Estimates for ideal, clean interfaces

{"compound": "AlP(110) on LaCrO3(001)", "method": "ML-r2SCAN+rVV10", "work of interfacial separation [J/m2]": 2.25}
{"compound": "Li3Sb(111) on YCuS2(001)", "method": "ML-r2SCAN+rVV10", "work of interfacial separation [J/m2]": 0.77}